| Compound | Space group | Theory | Formation enthalpy [eV per atom] |
|---|---|---|---|
| HfSb2TePtO | P-3m1 | ML-r²SCAN+rVV10 | -1.16 |
| Ta2OGe2 | P4/mbm | ML-r²SCAN | -0.61 |
| Na2LuAlAgB3O9 | Cm | ML-r²SCAN | -2.62 |
| ordered Sn0.5Ge0.5HClO | C2 | ML-r²SCAN+rVV10 | -1.14 |
| Co2RuGaC | P2_1 | ML-r²SCAN | 0.01 |
| LiBaLaO3 | Pnma | ML-r²SCAN | -2.96 |
| AmNb9Tl6Sb6O42 | P-1 | ML-r²SCAN | -2.20 |
| Ga3Bi2SbTe2Se4 | C2/m | ML-r²SCAN+rVV10 | -0.39 |
| zinc antimony nitride (Zn2SbN3) | Cc | ML-r²SCAN+rVV10 | -0.03 |
| Zr4Ga2Ni8AsP3 | I4/mmm | ML-r²SCAN | -0.85 |
| YInHgC | P4/nmm | ML-r²SCAN | -0.37 |
| Ca3MoSn3 | P63/mmc | ML-r²SCAN | -0.40 |
| YSi2AgHgPd2 | Cm | ML-r²SCAN | -0.54 |
| Ta6MoAu | Pm-3 | ML-r²SCAN+rVV10 | -0.08 |
| InPtTe | P3m1 | ML-r²SCAN+rVV10 | -0.45 |
| CuCd2MnS4 | P-6 | ML-r²SCAN | -0.69 |
| Mg2MoRu | P4mm | ML-r²SCAN | -0.01 |
| Sr3Mg21Ti4O32 | Cmmm | ML-HSE | -2.88 |
| ScRu2Ga2C | P4/mmm | ML-r²SCAN | -0.40 |
| AgInGaBi | F-43m | ML-r²SCAN | 0.17 |
| Rb2WO2F4 | Ama2 | ML-r²SCAN | -2.87 |
| ordered Cs0.5K0.5H | R-3m | ML-r²SCAN+rVV10 | -0.26 |
| Co2VSn | Fm-3m | ML-r²SCAN | -0.05 |
| RbLiIn2S2Se2 | I-4m2 | ML-r²SCAN+rVV10 | -1.09 |